non-crystalline germanium-antimony-selenium (9 at.% Ge, 14 at.% Sb and 77 at.% Se); ML-HSE06 hybrid DFT (remark: a learned potential made the glass); predicted gap without tail states 1.9 eV
Ag<sub>2</sub>GaSe<sub>2</sub>Zr in Cmcm, No. 63; ML-r2SCAN meta-GGA; energy of formation -0.6 eV per atom